# Learned estimates of DFT results for possibly hypothetical materials

crystal; space group; functional; remark; highest zone-center phonon [cm⁻¹]
La3MnV2In3S9; Pnma; ML-DFT-r2SCAN; without LO-TO splitting; 340
Al2 C1 N1 O1 Sc1; P63mc; ML-DFT-r2SCAN; without LO-TO splitting; 833
K2 Mn1 N6 O12 Pb1; P63/m; ML-r2SCAN+U; without LO-TO splitting; 1541
buetschliite-type K2Mn(SeO3)2; -; ML-r2SCAN+U; without LO-TO splitting; 821
Ba3Si8S19; P21; ML-r2SCAN+rVV10; without LO-TO splitting; 625
sodium yttrium sulfate (NaY(SO4)2); P21/m; ML-DFT-HSE06; without LO-TO splitting; 1301
winstanleyite (titanium tellurite); -; ML-HSEsol; without LO-TO splitting; 889
ScAg2SiNS3; Cm; ML-DFT-r2SCAN; without LO-TO splitting; 777
CaMgFeCl2O2; Cmce; ML-r2SCAN+U; without LO-TO splitting; 644
BaV2(P2O7)2; P-1; ML-r2SCAN+U; without LO-TO splitting; 1237
Cs3 Se4 Ta1; Pnma; ML-r2SCAN+rVV10; without LO-TO splitting; 293
Ba1 Nb1 O4 Rb1; P4/nmm; ML-DFT-r2SCAN; without LO-TO splitting; 764